Na4Mn2CoF15 [No. 160] by ML-r²SCAN+U shifted to the HSE06 gap => refractive index for 589 nm light polarised normal to the c axis 1.58
Rb2Np2GeSO8 [No. 107] by ML-r²SCAN shifted to the HSE06 gap => refractive index for 589 nm light polarised normal to the c axis 1.92
MgRuNbO6 [No. 102] by ML-r²SCAN shifted to the HSE06 gap => refractive index for 589 nm light polarised normal to the c axis 2.88
RbCd4P3 [No. 123] by ML-r²SCAN+rVV10 shifted to the HSE06 gap => refractive index for 589 nm light polarised normal to the c axis 3.66
Cs2MnSnTe4 [No. 121] by ML-r²SCAN+rVV10 shifted to the HSE06 gap => refractive index for 589 nm light polarised normal to the c axis 2.90
K3Rb2CeCl9 [P-3m1] by ML-r²SCAN shifted to the HSE06 gap => refractive index for 589 nm light polarised normal to the c axis 1.68
AgAlGeTe4 [No. 169] by ML-r²SCAN shifted to the HSE06 gap + SOC => refractive index for 589 nm light polarised normal to the c axis 3.69
Cs2AgF6 [No. 139] by ML-r²SCAN shifted to the HSE06 gap => refractive index for 589 nm light polarised normal to the c axis 1.80
BSiSe [R-3m] by ML-r²SCAN+rVV10 shifted to the HSE06 gap => refractive index for 589 nm light polarised normal to the c axis 3.09
RbNaTl2Cl8 [I-4] by ML-r²SCAN+rVV10 shifted to the HSE06 gap => refractive index for 589 nm light polarised normal to the c axis 1.89
MgHgSi2P4 [No. 82] by ML-r²SCAN+rVV10 shifted to the HSE06 gap => refractive index for 589 nm light polarised normal to the c axis 3.43
La9In5O21 [No. 146] by ML-r²SCAN shifted to the HSE06 gap => refractive index for 589 nm light polarised normal to the c axis 2.05
TiGeTaO6 [P42nm] by ML-r²SCAN+U shifted to the HSE06 gap => refractive index for 589 nm light polarised normal to the c axis 2.29
Rb4ZnAs2 [No. 166] by ML-r²SCAN+rVV10 shifted to the HSE06 gap => refractive index for 589 nm light polarised normal to the c axis 2.38
BaAlCdAsF4 [R-3m] by ML-r²SCAN shifted to the HSE06 gap => refractive index for 589 nm light polarised normal to the c axis 2.35
Rb2GeI2Br2 [No. 139] by ML-r²SCAN+rVV10 shifted to the HSE06 gap => refractive index for 589 nm light polarised normal to the c axis 2.59
Na2BeAg2Sb2 [No. 166] by ML-r²SCAN+rVV10 shifted to the HSE06 gap => refractive index for 589 nm light polarised normal to the c axis 4.18
AlGaSe [R-3m] by ML-r²SCAN+rVV10 shifted to the HSE06 gap => refractive index for 589 nm light polarised normal to the c axis 3.32
Cs3KAg2F6 [No. 164] by ML-r²SCAN+rVV10 shifted to the HSE06 gap => refractive index for 589 nm light polarised normal to the c axis 1.57
Mg9Ge5 [P63/m] by ML-r²SCAN shifted to the HSE06 gap => refractive index for 589 nm light polarised normal to the c axis 5.53
BaFe2Ta2(PO4)6 [No. 146] by ML-r²SCAN+U shifted to the HSE06 gap => refractive index for 589 nm light polarised normal to the c axis 1.76
SnSb6Te10 [No. 166] by ML-r²SCAN+rVV10 shifted to the HSE06 gap => refractive index for 589 nm light polarised normal to the c axis 4.65
KTlIn2S4 [I422] by ML-r²SCAN shifted to the HSE06 gap + SOC => refractive index for 589 nm light polarised normal to the c axis 2.61
Ca4PtTi3O12 [No. 156] by ML-r²SCAN shifted to the HSE06 gap => refractive index for 589 nm light polarised normal to the c axis 2.37
Cs2HfW3O12 [No. 166] by ML-r²SCAN shifted to the HSE06 gap => refractive index for 589 nm light polarised normal to the c axis 2.20
Na5NiMoF12 [No. 143] by ML-r²SCAN+U shifted to the HSE06 gap => refractive index for 589 nm light polarised normal to the c axis 1.52
Ba3W2O9 [No. 166] by ML-r²SCAN shifted to the HSE06 gap => refractive index for 589 nm light polarised normal to the c axis 2.16
ZnIn2Se4 [I-4] by ML-r²SCAN+rVV10 shifted to the HSE06 gap => refractive index for 589 nm light polarised normal to the c axis 2.89
Zr3IBr7 [No. 156] by ML-r²SCAN+rVV10 shifted to the HSE06 gap => refractive index for 589 nm light polarised normal to the c axis 2.63
Cs2ZrF6 [P321] by ML-r²SCAN shifted to the HSE06 gap => refractive index for 589 nm light polarised normal to the c axis 1.49
Fe3CrSb2(VO4)6 [R3] by ML-r²SCAN+U shifted to the HSE06 gap => refractive index for 589 nm light polarised normal to the c axis 2.35
CsBrF4 [No. 140] by ML-r²SCAN shifted to the HSE06 gap => refractive index for 589 nm light polarised normal to the c axis 1.58